Surrogate-model predictions

| Formula | Space group | Case | Theory | Remark | Result |
|---|---|---|---|---|---|
| wurtzite GaN | P63mc | complex of strontium at a gallium site and an extra, interstitial gallium atom | ML-HSE06 | - | binding energy (positive if they attract) (Sr_Ga(-1) + Ga_i(+3) → Sr_Ga–Ga_i(+2)) 2.83 eV |
| ZrO2 | P21/c | -6 state of Cd_Zr–V_Zr pair, monoclinic | ML-r2SCAN | - | migration barrier 2.18 eV |
| diamond | - | O_C bound to a nearest-neighbour C vacancy with charge 0 | surrogate r2SCAN | - | long-range migration barrier 6.55 eV |
| zinc-blende GaAs | - | Li on Ga's site next to a vacancy of As | surrogate HSE06 | shallow levels aren't counted | ε(+1/-1) above the valence band maximum 0.47 eV |
| bixbyite In2O3 | Ia-3 | extra, interstitial H atom paired with a H atom at an interstitial site | surrogate HSE06 | - | complex binding energy with E_F at the host's own trapped hole's level -0.28 eV |
| monoclinic HfO2 | P21/c | substitutional Y on the Hf site directly beside a single In atom replacing Hf | estimated HSE06 | - | association energy for In_Hf(+1) + Y_Hf(0) → In_Hf–Y_Hf(+1) 0.99 eV |
| zinc-blende ZnTe | - | Cl_Te substitutional defect directly beside substitutional Zr on the Zn site | ML-predicted HSE06 | - | association energy for Cl_Te(+1) + Zr_Zn(+2) → Cl_Te–Zr_Zn(+3) -0.47 eV |
| zinc-blende ZnS | F-43m | nearest-neighbor pair of a zinc interstitial and an extra, interstitial nickel atom | ML-predicted HSE06 | - | binding energy of the +2 complex 0.32 eV |
| BN | F-43m | Li atom occupying a B site next to O substituting for N | surrogate HSE06 | - | stabilization energy of the pair in Li_B(0) + O_N(+1) → Li_B–O_N(+1) 1.78 eV |
| beta-Ga2O3 | C2/m | N_O-Sr_Ga complex | ML-HSE06 | shallow levels aren't counted | energy of the +1/0 transition below the conduction band bottom 2.12 eV |
| bixbyite Y2O3 | - | Li atom at an interstitial site beside Al substituting for Y | ML-predicted HSE06 | - | binding energy associated with Al_Y(-1) + Li_i(0) → Al_Y–Li_i(-1) 0.79 eV |
| 4H-SiC | - | 1NN complex of an extra H atom between lattice sites with the Sn_Si substitutional defect | ML-estimated HSE06 | - | fixed-charge binding energy for Sn_Si(0) + H_i(+1) → Sn_Si–H_i(+1) 0.21 eV |